# Output of a DFT surrogate for known or invented materials

formula	symmetry	theory	direct optical absorption coefficient α at λ = 589 nm [per μm]
orthorhombic Ni$_{2}$NbBO$_{6}$	No. 62	ML-r2SCAN shifted to the HSE06 gap	0.0